Properties predicted by machine learning for materials that may not exist (not first-principles results).

monoclinic Mn8Ca5Ba3O24 [Pm, #6] / ML-r²SCAN / K_0: 161 GPa
tetragonal TiHfPb2O6 [P4mm, #99], V_Ti⁰, under titanium-rich conditions / ML-r²SCAN / defect formation enthalpy ΔH_f: 13.36 eV
amorphous Zr72H21O7 at 2.280 g/cm³ / ML-r2SCAN+rVV10 (remark: a learned potential made the glass) / Young's modulus (Y): 93 GPa
rhombohedral GaCd3BiO6 [R3m, #160], (11-20) slab / ML-r²SCAN / surface formation energy: 0.66 J m-2
Zr4Rh7Sn6 [Im-3m] / ML-r²SCAN / K_0: 162 GPa
monoclinic LuCa2SbO6 [Pc, #7], temp. 300 K / ML-r²SCAN / isotopically pure lattice thermal conductivity: 2.66 W m-1 K-1
1L-SnS in contact with Rh(111) / ML-r2SCAN+rVV10 with HSE06 band edges (remark: this method failed a lab check) / Schottky barrier height for electrons: 0.78 eV
Lu3TaO7 [P-1], neutral O vacancy, O-rich / ML-r²SCAN / defect formation enthalpy ΔH_f: 6.43 eV